Values estimated by a neural network for possibly hypothetical materials

Compound  Symmetry  Functional  Remark  Result
Mo<sub>3</sub>Pd in contact with amorphous HfO<sub>2</sub>  -  ML-r2SCAN  a learned potential made the glass  rigid work of separation 2.2 J/m2
orthorhombic Be<sub>4</sub>Ge<sub>2</sub>O<sub>7</sub>(OH)<sub>2</sub>  Cmc2<sub>1</sub>, No. 36  ML-r2SCAN  -  effective mass (holes) 4 m_0